Estimated by a model fitted to DFT

With estimated HSE06, we obtain for a nearest-neighbor pair of an extra, interstitial Cl atom and Sc in place of one Al atom in corundum (Al2O3) (remark: shallow levels aren't counted) a 0/-1 level, VBM-referenced of 4.39 eV.
Calculations on a complex of Hf on the Ga sublattice and an extra Cr atom between lattice sites at nearest-neighbour separation in wurtzite GaN with ML-predicted HSE06 (remark: shallow levels aren't counted) yield a E(+3/+2) − E_VBM of 1.09 eV.
Calculations on Sn occupying one Si site next to one Al atom in place of a host Si atom in β-Si3N4 with ML-predicted HSE06 (remark: shallow levels aren't counted) yield a E(0/-1) − E_VBM of 0.68 eV.
Calculations on one Cl atom in an interstitial position as a nearest neighbour of the Cl interstitial in diamond with ML-predicted HSE06 (remark: shallow levels aren't counted) yield an energy of the -1/-2 transition above the valence band top of 5.26 eV.
With estimated HSE06, we obtain for the As_O-F_O complex in bixbyite In2O3 (remark: shallow levels aren't counted) a location of ε(+6/+4) above the valence band edge of 0.87 eV.
With surrogate HSE06, we obtain for the As_Zr-Ge_Zr pair in monoclinic ZrO2 (remark: shallow levels aren't counted) a ε(-1/-3) − E_V of 3.86 eV.
With ML-HSE06, we obtain for Cd in place of one C atom paired with a Sb atom occupying a Si site in 4H-SiC (remark: shallow levels aren't counted) a ε(+2/+1) above the valence band maximum of 0.26 eV.
With ML-HSE06, we obtain for Si substituting for Hf in the first coordination shell of interstitial Na in HfO2 (space group Pca21) (remark: shallow levels aren't counted) a ε(+1/-1) − E_V of 4.87 eV.
With ML-predicted HSE06, we obtain for Mn at an Al site paired with a Mn_Al substitution in wurtzite AlN (space group P63mc) (remark: shallow levels aren't counted) a +2/+1 level relative to the VBM of 0.77 eV.
With ML-HSE06, we obtain for the H_i-K_i complex in α-quartz SiO2 (remark: shallow levels aren't counted) a +2/0 ionization level above the VBM of 3.71 eV.
With ML-predicted HSE06, we obtain for a nearest-neighbor pair of a Ta_B substitution and a Nb atom occupying a B site in c-BN (remark: shallow levels aren't counted) a position of the +4/+3 level above the VBM of 1.57 eV.
With ML-HSE06, we obtain for La on Mo's site next to interstitial S in molybdenite (MoS2) (space group P63/mmc) (remark: shallow levels aren't counted) a ε(0/-1) − E_V of 0.73 eV.
Calculations on Sb on Sn's site next to Se on O's site in rutile SnO2 (space group P42/mnm) with ML-estimated HSE06 (remark: shallow levels aren't counted) yield a E(+5/+3) − E_VBM of 0.25 eV.
Calculations on Mg on the B site next to substitutional Na on the B sublattice in c-BAs with estimated HSE06 (remark: shallow levels aren't counted) yield a +1/0 level relative to the VBM of 0.02 eV.
With ML-HSE06, we obtain for lithium at an yttrium site next to a chlorine interstitial in bixbyite Y2O3 (remark: shallow levels aren't counted) a -1/-2 ionization level above the VBM of 2.86 eV.
Calculations on the Ga_Ge-O_Ge pair in alpha-Ge with ML-predicted HSE06 (remark: shallow levels aren't counted) yield a 0/-1 level relative to the VBM of 0.57 eV.